| Formula | Symmetry | Case | Theory | Result |
|---|---|---|---|---|
| Zr3Sn3TeO6 (110) | Pca21 | - | ML-RPBE | adsorption energy of H by RPBE -0.14 eV |
| Sc8Ti4As3N9 (001) | P-1 | - | ML-r2SCAN | adsorption energy of CH3 by r2SCAN 0.50 eV |
| Ir2NbAl | Cmcm | (001) surface | ML-RPBE | adsorption energy of O by RPBE -0.96 eV |
| Fe6Ir5Ru5 (221) | Cmmm | - | an ML model of the study of adsorption in HSE06 (starting from r2SCAN's structures) | adsorption energy of H by HSE06 -0.82 eV |